# A fitted model's guesses for real and hypothetical materials (not calculations)

When Os3Mg/amorphous HfO2, with 4.5 interfacial O atoms per nm² is calculated with ML-r2SCAN (remark: a learned potential made the glass), the unrelaxed Wad is 3.46 J m⁻².
We ran ML-r2SCAN on crystalline Os3Tc/amorphous Al2O3 (remark: a learned potential made the glass) and found that its unrelaxed Wad is 1.53 J m⁻².
When crystalline MoRe/amorphous Al2O3, with 2 interfacial O atoms per nm² is calculated with ML-r2SCAN (remark: a learned potential made the glass), the unrelaxed Wad is 2.09 J m⁻².
We ran ML-r2SCAN on ZnY/amorphous HfO2 (remark: a learned potential made the glass) and found that its unrelaxed Wad is 3.28 J m⁻².
When crystalline Nb3ZrN4 on amorphous HfO2 with 7 O/nm² between them is calculated with ML-r2SCAN (remark: a learned potential made the glass), the unrelaxed Wad is 4.29 J m⁻².
When largely disordered ScSr/amorphous Al2O3 is calculated with ML-r2SCAN (remark: a learned potential made the glass), the unrelaxed Wad is 3.74 J m⁻².
When crystalline HfRuN2/amorphous Al2O3 is calculated with ML-r2SCAN (remark: a learned potential made the glass), the unrelaxed Wad is 1.71 J m⁻².
We ran ML-r2SCAN on Zr3Pb/amorphous ZrO2 (remark: a learned potential made the glass) and found that its unrelaxed Wad is 2.89 J m⁻².
We ran ML-r2SCAN on crystalline SnW on amorphous HfO2 (remark: a learned potential made the glass) and found that its unrelaxed Wad is 0.74 J m⁻².
We ran ML-r2SCAN on crystalline Mo3TaC4/amorphous HfSiO4 (remark: a learned potential made the glass) and found that its unrelaxed Wad is 0.89 J m⁻².
When crystalline TaW/amorphous ZrO2 is calculated with ML-r2SCAN (remark: a learned potential made the glass), the unrelaxed Wad is 3.58 J m⁻².
When largely disordered AgRe/amorphous ZrO2, with 2 interfacial O atoms per nm² is calculated with ML-r2SCAN (remark: a learned potential made the glass), the unrelaxed Wad is 1.89 J m⁻².
We ran ML-r2SCAN on NiZr/amorphous HfSiO4, with 4.5 interfacial O atoms per nm² (remark: a learned potential made the glass) and found that its unrelaxed Wad is 2.35 J m⁻².
We ran ML-r2SCAN on Zn3Al/amorphous Al2O3 (remark: a learned potential made the glass) and found that its unrelaxed Wad is 1.06 J m⁻².
When crystalline LaPt/amorphous Al2O3 is calculated with ML-r2SCAN (remark: a learned potential made the glass), the unrelaxed Wad is 2.68 J m⁻².
When crystalline Cr3Mg/amorphous ZrO2 is calculated with ML-r2SCAN (remark: a learned potential made the glass), the unrelaxed Wad is 3.38 J m⁻².
When SrTa/amorphous Al2O3 is calculated with ML-r2SCAN (remark: a learned potential made the glass), the unrelaxed Wad is 2.35 J m⁻².
When crystalline NiMoN2/amorphous HfO2, with 4.5 interfacial O atoms per nm² is calculated with ML-r2SCAN (remark: a learned potential made the glass), the unrelaxed Wad is 3.46 J m⁻².
We ran ML-r2SCAN on AlLu on amorphous ZrO2 (remark: a learned potential made the glass) and found that its unrelaxed Wad is 3.70 J m⁻².
We ran ML-r2SCAN on crystalline Pt3Tl/amorphous ZrO2, with 2 interfacial O atoms per nm² (remark: a learned potential made the glass) and found that its unrelaxed Wad is 1.67 J m⁻².
We ran ML-r2SCAN on CaMo/amorphous SiO2 (remark: a learned potential made the glass) and found that its unrelaxed Wad is 2.63 J m⁻².
When PdRu/amorphous HfO2 is calculated with ML-r2SCAN (remark: a learned potential made the glass), the unrelaxed Wad is 1.35 J m⁻².
We ran ML-r2SCAN on AlSc/amorphous ZrO2 (remark: a learned potential made the glass) and found that its unrelaxed Wad is 3.66 J m⁻².
We ran ML-r2SCAN on crystalline W3Ir on amorphous ZrO2 with 7 O/nm² between them (remark: a learned potential made the glass) and found that its unrelaxed Wad is 2.56 J m⁻².
We ran ML-r2SCAN on Hf3Nb on amorphous Al2O3 (remark: a learned potential made the glass) and found that its unrelaxed Wad is 3.92 J m⁻².
We ran ML-r2SCAN on crystalline ScZrN2 on amorphous Al2O3 (remark: a learned potential made the glass) and found that its unrelaxed Wad is 1.65 J m⁻².
When BiCa/amorphous HfO2 is calculated with ML-r2SCAN (remark: a learned potential made the glass), the unrelaxed Wad is 2.01 J m⁻².
We ran ML-r2SCAN on Ba3Ni/amorphous HfO2 (remark: a learned potential made the glass) and found that its unrelaxed Wad is 2.34 J m⁻².
We ran ML-r2SCAN on VHf/amorphous HfO2 (remark: a learned potential made the glass) and found that its unrelaxed Wad is 3.92 J m⁻².
When Ti3Al/amorphous HfSiO4, with 2 interfacial O atoms per nm² is calculated with ML-r2SCAN (remark: a learned potential made the glass), the unrelaxed Wad is 2.47 J m⁻².
We ran ML-r2SCAN on crystalline Au3HfN4 on amorphous ZrO2 with 2 O/nm² between them (remark: a learned potential made the glass) and found that its unrelaxed Wad is 2.96 J m⁻².
We ran ML-r2SCAN on Sc3Bi on amorphous Al2O3 (remark: a learned potential made the glass) and found that its unrelaxed Wad is 2.64 J m⁻².